* cubic ScF$_3$ (110) on a rhombohedral Ca$_2$AsI (0001) substrate: ML-r2SCAN+rVV10 (remark: this method failed a lab check) work of separation W$_{sep}$ 0.39 J/m^2
* Ni2Ga3 on InGaP2(001): ML-r2SCAN with HSE06 band edges (remark: this method failed a lab check) n-type SBH 0.86 eV
* CuMg3O6 (Cmmm), neutral O vacancy, O-rich: ML-DFT-r2SCAN formation enthalpy 0.21 eV
* In (101) in contact with B-terminated AlB$_2$ (0001) (aluminium diboride structure): ML-r2SCAN+rVV10 (remark: this method failed a lab check) work of separation W$_{sep}$ 1.54 J/m^2
* amorphous Co59Ga11Zr21Hf9: ML-DFT-r2SCAN (remark: a learned potential made the glass; the modulus is about 15% above a fully relaxed glass's) Young's modulus E 119 GPa
* YI$_3$ bilayer: ML-r2SCAN+rVV10 (remark: this method failed a lab check) ideal work of separation 0.171 J/m^2
* Re (0001) in contact with HfO$_2$ ($\bar{1}$11) (baddeleyite structure): ML-r2SCAN+rVV10 (remark: this method failed a lab check) work of separation W$_{sep}$ 1.59 J/m^2
* TeS2 (R-3m): ML-HSE06+D3 (remark: without LO-TO splitting) highest-frequency Γ mode without LO–TO splitting 320 cm-1
* Ni3Pt10Rh5 (Pnma): ML-DFT-r2SCAN predicted E$_{gap}$ 0.00 eV
* Lu$_4$Sc$_2$Hf$_4$C$_8$Bi (P2/m): ML-DFT-r2SCAN bulk modulus B$_0$ 121 GPa
* (0001)-oriented BaMgBiI surface (P$\bar{3}$m1): ML-r2SCAN+rVV10 surface energy σ 0.14 J/m^2
* Ca3TeO6 (R-3), interstitial O: ML-r2SCAN with HSE06 band edges (remark: further charges may be stable) trap level E$_t$ − E$_v$ (+/0) 1.16 eV
* GdAlO$_3$ (gadolinium aluminate) (R3c), Al/Gd site exchange, charge: 0: ML-DFT-r2SCAN energy cost of swapping two nearby atoms 4.92 eV
* Na in Al at 850 K: ML-DFT-r2SCAN ΔG$_{seg}$ (bulk → GB) -0.76 eV
* AgMg (110) in contact with Li$_2$SiO$_3$ (100) (lithium metasilicate structure): ML-r2SCAN+rVV10 with HSE06 band edges n-type SBH 2.42 eV
* orthorhombic Sb$_2$Se$_3$ (101) on a cubic RuS$_2$ (100) substrate: ML-r2SCAN+rVV10 with HSE06 band edges valence band offset (Sb$_2$Se$_3$ relative to RuS$_2$) 0.35 eV
* a-SiO$_2$/(Po,Ba)O$_x$/a-HfO$_2$ (Po:Ba = 75:25 in the interlayer): ML-DFT-r2SCAN (remark: a learned potential made the glass; this method failed a lab check; the HfO2 is largely crystalline) ΔV$_T$ -1.049 V
* SrMnO$_4$ (strontium manganate(VI)) (P2$_1$/c): ML-r2SCAN+U bulk modulus B$_0$ 63 GPa
* vacancy-ordered double perovskite rubidium hexabromotitanate(IV): ML-r2SCAN+rVV10 electron effective mass m* 2.48 m₀
* Ge$_4$H$_{44}$C$_{23}$ (Pca2$_1$): ML-r2SCAN+rVV10 shear modulus 5.0 GPa
* Ir$_7$WN$_{16}$ (P1): ML-DFT-HSE06 predicted E$_{gap}$ 0.00 eV
* PdGeSe (P2$_1$/c): ML-DFT-HSE06 predicted E$_{gap}$ 0.06 eV
* NbI$_2$ bilayer: ML-r2SCAN+rVV10 (remark: this method failed a lab check) ideal work of separation 0.240 J/m^2
* fcc germanium, dilute Cr impurity: ML-DFT-r2SCAN dissolution energy from the elemental solute 0.88 eV
* Tb6OsI10 (P-1): ML-DFT-HSE06 (remark: 4f levels left out) predicted E$_{gap}$ 0.60 eV
* Zr$_3$Ti$_{12}$As$_6$RhC$_7$ (P3m1): ML-DFT-r2SCAN plasma energy 2.41 eV
* monolayer SnO on Sn(100): ML-r2SCAN+rVV10 W$_{ad}$ (unrelaxed) 0.36 J/m^2
* Ba$_5$Y$_{24}$Mo$_9$C$_9$O$_7$ (R$\bar{3}$m): ML-DFT-r2SCAN formation enthalpy -0.99 eV atom⁻¹
* F-43m GaP(110) on P21/c LaVO4(001): ML-r2SCAN+rVV10 with HSE06 band edges valence band offset (GaP relative to LaVO$_4$) 3.53 eV
* Al$_4$TlAs$_4$P (Pmn2$_1$): ML-DFT-HSE06 predicted E$_{gap}$ 1.59 eV
* YPO$_3$S (P$\bar{1}$), N substituting for S: ML-r2SCAN+rVV10 with HSE06 band edges (remark: further charges may be stable) trap level E$_t$ − E$_v$ (0/-) 1.58 eV
* 1L TiS$_3$ on a NbC (100) electrode: ML-r2SCAN+rVV10 W$_{ad}$ (unrelaxed) 0.84 J/m^2